| Compound | Method | Remark | Formation energy [eV/atom] |
|---|---|---|---|
| glassy germanium-arsenic-tellurium-selenium (38 at.% Ge, 22 at.% As, 21 at.% Te and 19 at.% Se) | ML-r2SCAN+rVV10 | a learned potential made the glass | 0.01 |
| amorphous La48Si35Ca17 oxide | ML-r2SCAN+rVV10 | a learned potential made the glass | -3.48 |
| glassy strontium-silicon-selenium (14 at.% Sr, 69 at.% Si and 17 at.% Se) | ML-r2SCAN+rVV10 | a learned potential made the glass | -0.32 |
| amorphous C46H35Si16B3 at 2.623 g/cm³ | ML-r2SCAN+rVV10 | a learned potential made the glass | 0.22 |
| glassy Mg/P-doped ZrO2 (19 cation % Mg and 3 cation % P) | ML-r2SCAN+rVV10 | a learned potential made the glass | -3.53 |
| glassy Si23.8Mg9.6B5.4Al2.9O35.6N22.7 | ML-r2SCAN+rVV10 | a learned potential made the glass | -2.15 |
| amorphous Ta37Sn33Si30 oxide | ML-r2SCAN+rVV10 | a learned potential made the glass | -2.56 |
| amorphous Hf35Te56Se9 | ML-r2SCAN+rVV10 | a learned potential made the glass | -0.76 |
| glassy germanium-antimony-phosphorus-selenium (10 at.% Ge, 9 at.% Sb, 1 at.% P and 80 at.% Se) | ML-r2SCAN+rVV10 | a learned potential made the glass | -0.05 |
| glassy Ca-Si-P-B-O (cation ratio Ca:Si:P:B = 46:42:8:4) | ML-r2SCAN+rVV10 | a learned potential made the glass | -3.13 |
| melt-quenched amorphous tungsten-nickel-boron (83 at.% W, 10 at.% Ni and 7 at.% B) | ML-r2SCAN | a learned potential made the glass | 0.31 |
| glassy Al36.3Zr3.9Si3.5O30.4N25.9 | ML-r2SCAN+rVV10 | a learned potential made the glass | -2.32 |
| glassy germanium-phosphorus-tellurium-selenium (44 at.% Ge, 9 at.% P, 13 at.% Te and 34 at.% Se) | ML-r2SCAN+rVV10 | a learned potential made the glass | -0.04 |
| amorphous Ti60Zr33Ta7 oxide | ML-r2SCAN+rVV10 | a learned potential made the glass | -3.41 |
| glassy La/K-doped SnO2 (12 cation % La and 6 cation % K) | ML-r2SCAN+rVV10 | a learned potential made the glass | -1.97 |
| glassy germanium-antimony-tellurium-selenium (14 at.% Ge, 10 at.% Sb, 13 at.% Te and 63 at.% Se) | ML-r2SCAN+rVV10 | a learned potential made the glass | -0.10 |